# Predictions of a model fitted to DFT for materials that may not exist (not simulated directly)

Compound	Functional	Remark	Result
Sr$_{0.5}$Pb$_{0.5}$HfO$_{3}$/NaSbO$_{3}$ heterostructure on a (001) KNbO$_{3}$ substrate	an ML model of a dielectric-dependent hybrid with spin–orbit coupling	this method failed a lab check	conduction band offset of NaSbO$_{3}$ with respect to Sr$_{0.5}$Pb$_{0.5}$HfO$_{3}$ -2.5 eV
SrZr$_{0.75}$Ti$_{0.25}$O$_{3}$/Ba$_{0.5}$Ca$_{0.5}$HfO$_{3}$ heterostructure on a (001) PrScO$_{3}$ substrate	an ML model of a dielectric-dependent hybrid with spin–orbit coupling	this method failed a lab check	conduction band offset of Ba$_{0.5}$Ca$_{0.5}$HfO$_{3}$ with respect to SrZr$_{0.75}$Ti$_{0.25}$O$_{3}$ 1.0 eV
β-Al$_{0.75}$Ga$_{1.25}$O$_{3}$/β-Al$_{1.25}$Ga$_{0.75}$O$_{3}$ heterostructure on a ($\bar{2}$01) β-Al$_{0.5}$Ga$_{1.5}$O$_{3}$ substrate	an ML model of a dielectric-dependent hybrid with spin–orbit coupling	this method failed a lab check	conduction band offset of β-Al$_{1.25}$Ga$_{0.75}$O$_{3}$ with respect to β-Al$_{0.75}$Ga$_{1.25}$O$_{3}$ 0.5 eV
β-Al$_{1.5}$In$_{0.25}$Ga$_{0.25}$O$_{3}$/β-Al$_{1.25}$Ga$_{0.75}$O$_{3}$ heterostructure on a ($\bar{2}$01) β-Ga$_{2}$O$_{3}$ substrate	an ML model of a dielectric-dependent hybrid with spin–orbit coupling	this method failed a lab check	conduction band offset of β-Al$_{1.25}$Ga$_{0.75}$O$_{3}$ with respect to β-Al$_{1.5}$In$_{0.25}$Ga$_{0.25}$O$_{3}$ 0.0 eV